Compound, Method, Remark, Estimated Tauc gap energy ET [eV]
ScTaZrLaOx glass (Sc:Ta:Zr:La = 53:22:13:12), ML-r2SCAN with HSE06's shift, a learned potential made the glass; this method failed a lab check, 5.06
amorphous Si64Ca31La5 oxide, ML-r2SCAN with HSE06's shift, a learned potential made the glass; this method failed a lab check, 6.59
amorphous As38Sb18Ge15Se29, ML-r2SCAN with HSE06's shift, a learned potential made the glass; this method failed a lab check, 0.76
amorphous Cu70Al30 oxynitride with 44% N, ML-r2SCAN with HSE06's shift, a learned potential made the glass; this method failed a lab check, 2.85
amorphous Hf53Al26Si21 oxide, ML-r2SCAN with HSE06's shift, a learned potential made the glass; this method failed a lab check, 5.81
SnHfInWOx glass (Sn:Hf:In:W = 50:29:11:10), ML-r2SCAN with HSE06's shift, a learned potential made the glass; this method failed a lab check, 3.53
amorphous Zr66Fe34 oxynitride with 10% N, ML-r2SCAN with HSE06's shift, a learned potential made the glass; this method failed a lab check, 3.75
TeNbOx glass (Te:Nb = 64:36), ML-r2SCAN with HSE06's shift, a learned potential made the glass; this method failed a lab check, 3.60
B–Se glass (22 at.% B and 78 at.% Se), ML-r2SCAN with HSE06's shift, a learned potential made the glass; this method failed a lab check, 1.79
amorphous Zr56Hf37Ta7 oxide, ML-r2SCAN with HSE06's shift, a learned potential made the glass; this method failed a lab check, 5.04
TeNbPbSiOx glass (Te:Nb:Pb:Si = 34:31:31:4), ML-r2SCAN with HSE06's shift, a learned potential made the glass; this method failed a lab check, 3.73
"Si-Zr-B-Ca-O-N glass (cation ratio Si:Zr:B:Ca = 56:20:15:9, N/(N+O) = 0.3)", ML-r2SCAN with HSE06's shift, a learned potential made the glass; this method failed a lab check, 4.18
amorphous As62Ge21Sn11La6 oxide, ML-r2SCAN with HSE06's shift, a learned potential made the glass; this method failed a lab check, 4.17
SiNbHfOx glass (Si:Nb:Hf = 38:31:31), ML-r2SCAN with HSE06's shift, a learned potential made the glass; this method failed a lab check, 4.57
amorphous B oxynitride with 77% N, ML-r2SCAN with HSE06's shift, a learned potential made the glass; this method failed a lab check, 4.68
TiAlBaOx glass (Ti:Al:Ba = 45:39:16), ML-r2SCAN with HSE06's shift, a learned potential made the glass; this method failed a lab check, 4.47
"tantalum germanium titanium oxide glass (Ge/(Ta+Ge+Ti) = 0.05, Ti/(Ta+Ge+Ti) = 0.05)", ML-r2SCAN with HSE06's shift, a learned potential made the glass; this method failed a lab check, 4.62
HfSiBOx glass (Hf:Si:B = 58:28:14), ML-r2SCAN with HSE06's shift, a learned potential made the glass; this method failed a lab check, 5.83
amorphous Si73B27 oxynitride with 41% N, ML-r2SCAN with HSE06's shift, a learned potential made the glass; this method failed a lab check, 5.25
TiSnYOx glass (Ti:Sn:Y = 38:33:29), ML-r2SCAN with HSE06's shift, a learned potential made the glass; this method failed a lab check, 4.11
amorphous Al65Sr21S14 oxynitride with 50% N, ML-r2SCAN with HSE06's shift, a learned potential made the glass; this method failed a lab check, 4.16
amorphous Zn85Ta15 oxide, ML-r2SCAN with HSE06's shift, a learned potential made the glass; this method failed a lab check, 3.08
amorphous Ta17Si8Sb3Te72, ML-r2SCAN with HSE06's shift, a learned potential made the glass; this method failed a lab check, 0.98
BGeSiOx glass (B:Ge:Si = 61:35:4), ML-r2SCAN with HSE06's shift, a learned potential made the glass; this method failed a lab check, 6.11